Neural-network predictions for possibly hypothetical materials

When an interstitial hydrogen atom (H(i)) in titanite (CaTiSiO5) [C2/c, #15] is calculated with ML-HSE (remark: further charges may be stable), the E(+/0) - E_VBM is 4.0 eV.
When interstitial Si in KSiAsTe [P21/c] is calculated with ML-DD-RSH-CAM (remark: further charges may be stable), the E(+/0) - E_VBM is 1.0 eV.